{"formula": "W₃ZnB", "sg": "Pm-3m", "xc": "ML-r2SCAN", "bulk modulus B [GPa]": 265}
{"formula": "InGaSe3S2", "sg": "Cc", "case": "In and Se on each other's sites, charge: 0", "xc": "ML-r2SCAN", "energy required to interchange two atoms on nearby lattice sites [eV]": 2.54}
{"formula": "ZrMo₂O₈(20-1)/SnSb₂Te₄(0001) heterointerface, coincidence cell 2", "xc": "ML-r²SCAN+rVV10 with HSE06 band edges", "valence band discontinuity ΔEv (positive if higher in the film) [eV]": -4.06}
{"formula": "LiNbC₃O₉", "sg": "Fddd", "xc": "ML-r2SCAN", "remark": "without LO-TO splitting", "top zone-centre optical mode [cm-1]": 1617}
{"formula": "amorphous Zr63Nb19Zn18 oxide", "xc": "ML-r²SCAN+rVV10", "remark": "a learned potential made the glass", "density [g/cm³]": 5.40}
{"formula": "WIr₃/InP(110)", "xc": "ML-r²SCAN with HSE06 band edges", "remark": "this method failed a lab check", "electron Schottky barrier [eV]": 0.24}
{"formula": "Sc₂Te₂Se", "sg": "C2/c", "case": "antisite Sc on the Se sublattice, at the defect's most favorable μ limit", "xc": "ML-r²SCAN with HSE06 band edges", "remark": "further charges may be stable", "formation energy with the Fermi level at midgap [eV]": 2.12}
{"formula": "Fm-3m Al(111) on R-3 Ba2BiSbO6(10-11)", "xc": "ML-r²SCAN+rVV10 with HSE06 band edges", "remark": "this method failed a lab check", "electron Schottky barrier [eV]": 0.87}
{"formula": "PbMg(CO₃)₂", "sg": "R-3", "case": "O vacancy", "xc": "ML-HSE06", "remark": "further charges may be stable", "E(+/0) - E_VBM [eV]": 2.43}
{"formula": "In₀.₄₃₇₅Ga₀.₅₆₂₅P₀.₈₇₅Sb₀.₁₂₅/AlₓGa₁₋ₓAs (x = 0.375) heterostructure on InP(001)", "xc": "ML-HSE06 + SOC", "remark": "this method failed a lab check", "conduction band discontinuity ΔEc (positive if higher in the second layer) [eV]": 0.13}
{"formula": "SnO₂-ZnO-MgO-In₂O₃ glass (25.3 mol% ZnO, 16.8 mol% MgO and 5.3 mol% In₂O₃, balance SnO₂)", "xc": "ML-r²SCAN+rVV10", "remark": "a learned potential made the glass", "density [g/cm³]": 6.06}
{"formula": "ZnₓCd₁₋ₓSe (x = 0.3125)/Al₀.₅Ga₀.₅As₀.₅₆₂₅Sb₀.₄₃₇₅ heterostructure on InP(001)", "xc": "ML-HSE06 + SOC", "remark": "this method failed a lab check", "conduction band discontinuity ΔEc (positive if higher in the second layer) [eV]": 0.90}
{"formula": "Ge₃₈S₂₃Sb₁₄Se₂₅ glass", "xc": "ML-r²SCAN+D3", "remark": "a learned potential made the glass", "per-atom formation energy [eV atom⁻¹]": -0.11}
{"formula": "Fe₂MnMg", "sg": "Pma2", "xc": "ML-PBEsol", "electron-phonon resistivity at 300 K [uOhm cm]": 50}
{"formula": "RuGe2", "sg": "I4/mmm", "xc": "ML-r2SCAN", "electron-phonon resistivity at 300 K [uOhm cm]": 26.6}
{"formula": "ordered Sr₀.₅Ca₀.₅TiO₃(010) surface", "sg": "Cmcm", "xc": "ML-r²SCAN+rVV10", "E_vac − E_VBM [eV]": 5.54}
{"formula": "Sc4ZnGeC2", "sg": "P-6m2", "xc": "ML-r2SCAN", "plasma energy ħω_p [eV]": 3.86}
{"formula": "monolayer GaTe on Hf(10-10)", "xc": "ML-r²SCAN+rVV10", "unrelaxed work of adhesion [J/m²]": 3.92}
{"formula": "Ga", "sg": "Fm-3m", "case": "dilute La impurity", "xc": "ML-r2SCAN", "impurity solution energy relative to its pure element [eV]": -0.77}
{"formula": "Gd₄RhCd", "sg": "F-43m", "xc": "ML-r2SCAN", "estimated energy band gap [eV]": 0.00}
{"formula": "KSnPS₄", "sg": "P2₁/c", "case": "substitutional Se on the S site, at the defect's most favorable μ limit", "xc": "ML-r²SCAN with HSE06 band edges", "remark": "further charges may be stable", "formation energy with the Fermi level at midgap [eV]": 0.02}
{"formula": "Cu₂SiS₃(010)/BaO(100) heterointerface", "xc": "ML-r²SCAN+rVV10 with HSE06 band edges", "valence band discontinuity ΔEv (positive if higher in the film) [eV]": -0.07}
{"formula": "InGaAs2", "sg": "P-4m2", "case": "interstitial As", "xc": "ML-HSE06", "remark": "further charges may be stable", "acceptor ionization energy (0/-) [eV]": 0.81}
{"formula": "LiCaP3O9", "sg": "P-1", "xc": "ML-HSE06", "estimated energy band gap [eV]": 7.76}
{"formula": "Ba18MnSe3Cl15F3", "sg": "C2/m", "xc": "ML-r2SCAN", "plasma energy ħω_p [eV]": 1.19}
{"formula": "rhombohedral GeTe(11-20)/Au(111), coincidence cell 2", "xc": "ML-r²SCAN+rVV10", "remark": "this method failed a lab check", "work of separation [J/m²]": 1.21}
{"formula": "SrAs₂F₂(10-2) surface", "sg": "P2/m", "xc": "ML-r²SCAN+rVV10", "specific surface energy [J/m²]": 0.55}
{"formula": "Mg₃NiSn₄As₈O₃₂", "sg": "Ama2", "xc": "ML-r²SCAN, without spin-orbit coupling, over all directions", "electron effective mass m* [m₀]": 0.42}
{"formula": "Ni", "sg": "Im-3m", "case": "dilute Y solute", "xc": "ML-r2SCAN", "impurity solution energy relative to its pure element [eV]": 0.65}
{"formula": "BaSnₓTi₁₋ₓO₃ (x = 0.5)/LaYO₃ heterostructure on Sr₀.₅Ca₀.₅ZrO₃(001)", "xc": "an ML model of a dielectric-dependent hybrid + SOC", "remark": "this method failed a lab check", "valence band discontinuity ΔEv (positive if higher in the first layer) [eV]": -0.13}
{"formula": "MnIr(112)/SrO(100), coincidence cell 2", "xc": "ML-r²SCAN+rVV10 with HSE06 band edges", "remark": "this method failed a lab check", "electron Schottky barrier [eV]": 1.65}
{"formula": "K2RbI3O12", "sg": "P-1", "xc": "ML-HSE06", "clamped-ion dielectric permittivity ε(∞)": 2.64}